Ag$_{21}$ZrHf$_3$Y$_2$C$_6$ (116) surface (space group I4/mmm); ML-r²SCAN; work function Φ 4.07 eV
Sr$_4$Sb$_2$S (120) surface (space group Pbam); ML-r²SCAN+rVV10; valence band maximum below the vacuum level 2.87 eV